Output of a DFT surrogate for known or invented materials (not simulated directly)

## Ce5 Cl9 S2 (P1̄, no. 2)
ML-DFT (r2SCAN) results
estimated band-gap deformation potential dE_g/d ln V: 0.5 eV

## Cu3 Ge2 Mn3 S9 Te6 (P3, no. 143)
ML-DFT (r2SCAN) results
estimated band-gap deformation potential dE_g/d ln V: 0.9 eV

## Se8 Sn1 Tl4 (R3m, no. 160)
ML-r²SCAN+rVV10 results
estimated band-gap deformation potential dE_g/d ln V: -1.1 eV

## BaLi2PdF6 (C2/m)
ML-DFT (r2SCAN) results
estimated band-gap deformation potential dE_g/d ln V: 0.2 eV

## O6 Sn2 W1 (P3̄1m, no. 162)
ML-DFT (r2SCAN) results
estimated band-gap deformation potential dE_g/d ln V: -2.6 eV

## Ba2SbIrO6 (C2/m)
ML-DFT (r2SCAN) results
estimated band-gap deformation potential dE_g/d ln V: -3.9 eV

## Ta2NbFeP6O24 (P-1)
ML-r²SCAN+U results
estimated band-gap deformation potential dE_g/d ln V: -1.8 eV

## F7 Tl1 Xe1 (P2₁3, no. 198)
ML-DFT (r2SCAN) results
estimated band-gap deformation potential dE_g/d ln V: 0.5 eV

## Ge2MnFeO6 (P1)
ML-r²SCAN+U results
estimated band-gap deformation potential dE_g/d ln V: 0.3 eV

## O13 P4 Pb3 (P1̄, no. 2)
ML-DFT (r2SCAN) results
estimated band-gap deformation potential dE_g/d ln V: -2.7 eV

## As2 Ba1 Mg2 (P3̄m1, no. 164)
ML-r²SCAN+rVV10 results
estimated band-gap deformation potential dE_g/d ln V: 0.9 eV

## Zn2MoO4(SO3) (P21)
ML-DFT (r2SCAN) results
estimated band-gap deformation potential dE_g/d ln V: 0.5 eV

## Bi1 La1 Se3 (Pm, no. 6)
ML-r²SCAN+rVV10 results
estimated band-gap deformation potential dE_g/d ln V: 1.3 eV

## Cu1 La1 Se3 Sr1 (Cmcm, no. 63)
ML-r²SCAN+rVV10 results
estimated band-gap deformation potential dE_g/d ln V: 0.6 eV

## Bi1 Li1 Mo1 O6 (P4₂nm, no. 102)
ML-r²SCAN+U results
estimated band-gap deformation potential dE_g/d ln V: -2.6 eV

## Na1 O8 Se2 Tm1 (P1̄, no. 2)
ML-DFT (r2SCAN) results
remark: 4f levels left out
estimated band-gap deformation potential dE_g/d ln V: -1.8 eV